Estimated by a model fitted to DFT

Pm-3m LaPd₃ (111)/R-3m B₆P (0001) junction
functional: ML-estimated r2SCAN+rVV10
remark: this method failed a lab check: work of separation
work of separation (WoS): 3.27 J m⁻²

film of Al (001) on rutile-structured SiO₂ (110)
functional: ML-estimated r2SCAN+rVV10
remark: this method failed a lab check: a work of adhesion's change between two substrates
interfacial cleavage energy: 0.95 J m⁻²

P6₃/mmc Cr₂AlC (0001)/Pnma Co₂Si (101) junction
functional: ML-estimated r2SCAN+rVV10
work of separation (WoS): 5.38 J m⁻²

Fm-3m Ni(111) on Pm-3m Fe4N(111)
functional: ML-estimated r2SCAN+rVV10
work of separation (WoS): 4.71 J m⁻²

Fm-3m Cu(110) on I-42d AgGaTe2(101)
functional: ML-estimated r2SCAN+rVV10
remark: this method failed a lab check: work of separation
work of separation (WoS): 1.65 J m⁻²

P6₃/mcm Y₅Ge₃ (0001)/P6₃/mmc Ti₂AlC (0001) junction
functional: ML-estimated r2SCAN+rVV10
work of separation (WoS): 3.27 J m⁻²

Pm-3m ScPt₃ (100)/Immm V₃B₄ (001) junction
functional: ML-estimated r2SCAN+rVV10
work of separation (WoS): 4.69 J m⁻²

film of Cr (110) on Ti-terminated Ti₂GaC (0001)
functional: ML-estimated r2SCAN+rVV10
remark: this method has passed no lab check, and failed one on pairs that react
interfacial cleavage energy: 4.42 J m⁻²

R-3c InF3(10-14) on F-43m AgI(110)
functional: ML-estimated r2SCAN+rVV10
work of separation (WoS): 0.5 J m⁻²

Cmcm ZrSi₂ (001)/Cmce Bi₂TeO₆ (010) junction
functional: ML-estimated r2SCAN+rVV10
remark: this method failed a lab check: work of separation
work of separation (WoS): 3.02 J m⁻²

P213 CoSi(100) on R-3m PtCoO2(11-20)
functional: ML-estimated r2SCAN+rVV10
work of separation (WoS): 2.73 J m⁻²

Pmmn Ag3Sn(100) on Fm-3m Rb2PtCl6(111)
functional: ML-estimated r2SCAN+rVV10
remark: this method failed a lab check: work of separation
work of separation (WoS): 0.46 J m⁻²

P4/nmm SnO (001)/R-3c InF₃ (11-20) junction
functional: ML-estimated r2SCAN+rVV10
work of separation (WoS): 0.7 J m⁻²

F-43m InP (100)/I-4 Cu₂ZnGeTe₄ (001) junction
functional: ML-estimated r2SCAN+rVV10
work of separation (WoS): 1.6 J m⁻²

Fm-3m Pt(110) on C2/c SrGa4O7(001)
functional: ML-estimated r2SCAN+rVV10
remark: this method failed a lab check: work of separation
work of separation (WoS): 2.04 J m⁻²

Fm-3m Cu (100)/Pnma LaYO₃ (100) junction
functional: ML-estimated r2SCAN+rVV10
remark: this method failed a lab check: work of separation
work of separation (WoS): 1.31 J m⁻²